Surrogate-model predictions for known or invented materials (not first-principles results)

Crystal; Symmetry; System; Method; Remark; Ionization energy [eV]
YErPo2H2; P-6m2; (10-11) surface; ML-r2SCAN+rVV10; 4f levels left out; 4.62